Surrogate-model predictions

[surrogate DFT-HSE06] α-GaN, defect pair of a Na dopant on a Ga site and a Sr dopant on a Ga site: complex binding energy ((Na_Ga-Sr_Ga)′′′ from Na_Ga′′ + Sr_Ga′, energy cost of separating the pair) = -0.79 eV
[ML-predicted DFT-HSE06] alpha-Al₂O₃ in R-3c, #167, defect pair of a Cl dopant on an O site and a Lu dopant on an Al site: complex binding energy (neutral pair from neutral constituents, energy cost of separating the pair) = 0.53 eV
[ML-predicted DFT-HSE06] monoclinic ZnGaInO₄ in P2/m, #10, defect pair of a Ba dopant on a Ga site and a Lu dopant on a Ga site, ordered alloy structure: complex binding energy (E_F at midgap, energy cost of separating the pair) = 0.16 eV
[surrogate DFT-HSE06] monoclinic HfO₂ in P2₁/c, #14, defect pair of a Fe dopant on a Hf site and the O self-interstitial: complex binding energy (neutral pair from neutral constituents, energy cost of separating the pair) = 0.71 eV
[ML-estimated DFT-HSE06] low quartz (SiO₂), defect pair of a Be dopant on a Si site and a C interstitial defect: complex binding energy ((Be_Si-Cᵢ)× from Be_Si′ + Cᵢ•, energy cost of separating the pair) = 4.69 eV
[ML-DFT-HSE06] wurtzite AlN in P63mc, As on N's site next to a vacancy of Al: complex binding energy (neutral pair from neutral constituents, energy cost of separating the pair) = 4.35 eV